## non-crystalline Sr–Y–Si–O–N (17.9 at.% Sr, 15.2 at.% Y, 11.6 at.% Si, 37.5 at.% O and 17.7 at.% N)
ML-r2SCAN results
remark: a learned potential made the glass
predicted gap with tail states: 2.54 eV

## La2Ni3PdAs4 in P-4m2
ML-HSE06 results
predicted band gap: 0.00 eV

## 1L MoS2 channel with an amorphous Zr0.7Sc0.3O1.13N0.48 dielectric
ML-r2SCAN with hybrid band edges results
remark: a learned potential made the glass; this method failed a lab check
electron barrier: 1.73 eV

## GaAsP (P fraction 0.6875)/InAlP (In fraction 0.875), pseudomorphic on Ge(001)
ML-HSE06 + SOC results
remark: this method failed a lab check
hole barrier from the first layer into the second: 0.24 eV

## FeSn3 in I4/mmm, (114) surface
ML-r2SCAN results
surface energy: 0.52 J/m²

## O in the Ni matrix (T = 750 K)
ML-r2SCAN results
free energy of segregation to grain boundaries: -1.29 eV

## GaSb/In0.125Al0.875As0.5Sb0.5 on In0.25Al0.75Sb(110)
ML-HSE06 + SOC results
remark: this method failed a lab check
hole barrier from the first layer into the second: 0.54 eV

## amorphous Ga0.6Si0.4O1.7 on GaN
ML-r2SCAN with hybrid band edges results
remark: a learned potential made the glass; this method failed a lab check
electron barrier: 1.66 eV

## Y in Pt at 650 K
ML-r2SCAN results
free energy of segregation to grain boundaries: -0.71 eV

## BaSr3Sc2Sb2O12 in P1
ML-r2SCAN results
mean lattice thermal conductivity with one isotope of each element at 300 K by the Boltzmann equation in r2SCAN: 2.65 W/(m K)

## In2TeS4 in C2/m, No. 12, (11-2) slab
ML-r2SCAN results
surface energy: 0.17 J/m²

## Zn32O16TeS15 in I-4, No. 82, T = 300 K
ML-r2SCAN results
isotopically pure lattice thermal conductivity: 11.2 W/(m K)

## Ru8AlGa2 in C2/m, No. 12
ML-r2SCAN results
plasma frequency: 3.17 eV

## ZrTi2Al5 in I4/mmm, No. 139
ML-r2SCAN results
shear modulus: 85 GPa

## a-Ge10S90 (at.%)
ML-r2SCAN+D3 results
remark: a learned potential made the glass
formation energy: -0.05 eV/atom

## Zn2Ge3O8 in C2/c, No. 15, (20-1) slab, from the bulk band edges
ML-HSE06 results
ionization potential: 8.74 eV

## La0.5Y0.5Al0.25Sc0.75O3/KTa0.75Nb0.25O3, pseudomorphic on PbTiO3(001)
an ML model of a dielectric-dependent hybrid + SOC results
remark: this method failed a lab check
electron barrier from the first layer into the second: -3.06 eV

## Zr3NiRu in Cmcm, No. 63, (011) slab
an ML model of the study of adsorption in HSE06+D4 (starting from r2SCAN's structures) results
adsorption energy of OH by HSE06+D4: -2.47 eV

## Ca2HgZnTe5 in Cmc21, Te vacancy
ML-HSE06 results
remark: further charges may be stable
transition level above valence band (+1/0): 0.42 eV

## TlAgCd2O4 in Pmma
ML-r2SCAN+U results
plasma frequency: 0.40 eV

## Li8As2Po in Immm, No. 71, La_{Li}
ML-DD-RSH-CAM results
remark: further charges may be stable
transition level above valence band (+1/0): 1.91 eV

## ordered Sr1.5Ca1.5MoN4 in Pm, No. 6
ML-r2SCAN results
static dielectric constant: 13.6

## amorphous Si70H25Ta5 oxynitride with 46% N
ML-r2SCAN results
remark: a learned potential made the glass
static dielectric constant: 6.41

## CaNiAlW2 in I-4m2, No. 119, (112) slab
ML-r2SCAN results
work function: 3.87 eV